YPtSi2 (Immm) by ML-r2SCAN → predicted band-gap energy 0.00 eV
amorphous Fe63B21Si16 by ML-r2SCAN (remark: a learned potential made the glass) → material density 6.72 g/cm3
monoclinic SrCaZr₃O₈ (strontium calcium zirconium oxide) (C2/m, #12), calcium-on-zirconium antisite defect, optimal growth conditions for forming the defect by ML-r2SCAN with HSE06 band edges (remark: further charges may be stable) → midgap formation energy 0.85 eV
MnAsP2O7 (Amm2) by ML-r2SCAN+U → K_0 78 GPa
TiB in contact with AlGaN₂(10-10) by ML-r2SCAN with HSE06 band edges (remark: this method failed a lab check) → φ_Bn 1.51 eV
MgZnGe2P4 (R3) by ML-r2SCAN, quasi-harmonic to first order → average linear CTE at room temperature (r2SCAN) 5.4 ×10⁻⁶ K⁻¹
Pt2Si on Ge(001) by ML-r2SCAN → interfacial energy γ 0.63 J/m²
hexagonal Y-Ca-Zn compound YCaZn₄(0001) slab (P6/mmm, #191) by ML-r2SCAN → work function φ 2.32 eV
monoclinic Sr₂SbRuO₆ (C2/m, #12) by ML-r2SCAN → m_h* 5.4 m₀
melt-quenched amorphous Ge₂₆As₄₂Te₁₇Se₁₅ (at.%) by ML-r2SCAN with HSE06's shift (remark: a learned potential made the glass; this method failed a lab check) → predicted optical band gap (Tauc) 0.72 eV
YGa on ZnS(110) by ML-r2SCAN → interfacial energy γ -1.60 J/m²
monoclinic C₁₁H₁₄Cl₂O (P2₁, #4) by ML-r2SCAN+rVV10 → predicted band-gap energy 4.09 eV